Crystal & Symmetry & Functional & Reflectance (dip in reflectance) [%] \\
\hline
AlLa$_3$NPo & No. 11 & ML-r2SCAN+rVV10 & 30.5 \\
Gd$_3$Ge$_6$Ho$_3$Mn$_2$W$_2$ & No. 10 & ML-DFT (r2SCAN) & 43.7 \\
SrTi$_5$Zn$_2$ & No. 139 & ML-DFT (r2SCAN) & 48.4 \\
YTaMn5 & P4/mmm & ML-DFT (r2SCAN) & 45.1 \\
La3Pd8Ga3 & C2/m & ML-DFT (r2SCAN) & 46.6 \\
CaY8Ni3PbN7 & P4/nmm & ML-DFT (r2SCAN) & 27.8 \\
Ba$_6$Ca$_4$Mg$_{15}$Rh$_5$Sb$_{20}$ & No. 115 & ML-DFT (r2SCAN) & 29.8 \\
In$_3$Mg$_5$ & No. 69 & ML-DFT (r2SCAN) & 79.2 \\
AgLaMgZn & No. 216 & ML-DFT (r2SCAN) & 43.3 \\
Ga$_4$SnY & No. 12 & ML-DFT (r2SCAN) & 67.1 \\
Ta3Mn3C & Fd-3m & ML-DFT (r2SCAN) & 49.3 \\
Mo$_2$O$_4$SrY & No. 10 & ML-DFT (r2SCAN) & 24.2 \\
NbRu$_2$Sc & No. 123 & ML-DFT (r2SCAN) & 52.5 \\
MgPt$_5$Zr$_6$ & No. 71 & ML-DFT (r2SCAN) & 38.1 \\
C$_2$GeSiTh$_4$ & No. 187 & ML-DFT (r2SCAN) & 41.5 \\
AsHg$_8$NaRh$_5$Zr & No. 46 & ML-DFT (r2SCAN) & 48.6 \\
Mg2AgSn & P4/mmm & ML-DFT (r2SCAN) & 69.3 \\
LuRhRuSi & No. 216 & ML-DFT (r2SCAN) & 37.5 \\
O$_3$Re$_3$Th & No. 67 & ML-DFT (r2SCAN) & 38.8 \\
Ca2Pd6B & Fm-3m & ML-DFT (r2SCAN) & 46.5 \\
Hf8Al8Ga4C3N9 & P4mm & ML-DFT (r2SCAN) & 39.7 \\
AgPt$_6$Sr & No. 61 & ML-DFT (r2SCAN) & 57.6 \\
BaS$_2$Y & No. 194 & ML-r2SCAN+rVV10 & 4.5 \\
In$_3$MgPd$_4$Rh$_2$ & No. 115 & ML-DFT (r2SCAN) & 45.0 \\